According to ML-r2SCAN with HSE06 band edges, MoNi4 on ZnS(110) (remark: this method failed a lab check) has an electron injection barrier of 1.36 eV.
According to ML-r2SCAN+rVV10, melt-quenched amorphous (Ga₂O₃)₀.₇₈(Al₂O₃)₀.₂₂ (remark: a learned potential made the glass) has a tensile modulus of 124 GPa.
At the ML-r2SCAN+rVV10 level, the (210) surface plane of Cs₂MoS₄ (cesium tetrathiomolybdate) (No. 62) shows an E_surf of 0.25 J/m2.
At the ML-r²SCAN level, KVO₃ (potassium metavanadate) (No. 161) shows an electronic dielectric permittivity εel (r2SCAN meta-GGA) of 4.02.
At the ML-r²SCAN level, the (111) surface plane of melilite-type Na₂LiBe₂F₇ shows an E_surf of 0.48 J/m2.
At the ML-r²SCAN level, WAs (No. 194) shows a modulus of rigidity (G) of 111 GPa.
According to ML-HSE06 + SOC, InAs0.4375P0.5625/Hg0.4375Cd0.0625Mg0.5S0.8125Se0.125Te0.0625 on In0.4375Al0.5625As(001) (remark: this method failed a lab check) has a ΔEv (first layer relative to the second layer) of 0.88 eV.
At the ML-r²SCAN level, amorphous SiO2/HfO2 with an oxide layer of 50% Mo and 50% Tm (remark: a learned potential made the glass; this method failed a lab check; the HfO2 is largely crystalline) shows a ΔVth of -0.130 V.
According to ML-r²SCAN, Ta₃Mo in contact with SiO₂ (remark: a learned potential made the glass; this method failed a lab check) has an effective work function of 4.04 eV.
At the ML-r²SCAN level, Tb(SeO₃)Cl (No. 62) shows a hole effective mass of 4.8 mₑ.
According to ML-r²SCAN, the (210) surface plane of Mo₂AlP₃ (No. 99) has an E_surf of 1.75 J/m2.
According to ML-r²SCAN, the VPd₂/AlGaN₂ (101̄0) interface has a γ_int of 1.56 J/m2.
At the ML-r2SCAN+rVV10 level, amorphous Ti45Ta42Lu13 oxide (remark: a learned potential made the glass) shows a ΔE_form of -3.24 eV per atom.
According to ML-r2SCAN+rVV10, BaTe (100) with a CaSnF₆ (011̄2) overlayer (remark: this method failed a lab check) has a work of separation of 0.50 J/m2.
According to ML-r2SCAN+rVV10, RbPrSe₂ (101̄1) with a TaB₂ (101̄1) overlayer (remark: this method failed a lab check) has a work of separation of 0.64 J/m2.
At the ML-r2SCAN+U level, Na₆Tl₈V₂NiF₂₂ (No. 71) shows a formation energy per atom of -2.55 eV per atom.
According to ML-HSE06 + SOC, a GaPSb (Sb fraction 0.375)/InAlAs (In fraction 0.4375) heterostructure grown on GaSb(001) (remark: this method failed a lab check) has a ΔEc (second layer relative to the first layer) of 0.14 eV.
At the ML-r2SCAN+rVV10 with HSE06 band edges level, C vacancy in C12H12CdCl2As2O2 (P-1) (remark: further charges may be stable) shows a (+/0) level relative to the valence band maximum of 0.41 eV.
According to ML-r²SCAN, the (102̄) surface plane of Ba₃CrNp₂O₉ (No. 4) has an E_surf of 0.94 J/m2.
At the ML-RPBE level, the (011) surface plane of Ba₈InGa₂ (No. 44) shows an energy of hydrogen adsorption with the revised Perdew–Burke–Ernzerhof (RPBE) functional of -0.52 eV.
According to ML-r2SCAN+rVV10 with HSE06 band edges, the trigonal Si₃N₄ (101̄0)/Ge₂As₂Te₅ (0001) interface has a ΔEv (film relative to the substrate) of -1.62 eV.
According to ML-r2SCAN+rVV10, single-layer SnS contacted by RhTe₂ has an unrelaxed work of adhesion of 0.40 J/m2.
According to ML-r²SCAN, a neutral vacant O site (Va_O) in LiAg₃O₄ (No. 47) (O-rich) has an E_f of 0.63 eV.
At the ML-r²SCAN level, BaFeH₃ (No. 221) shows an estimated energy band gap of 0.00 eV.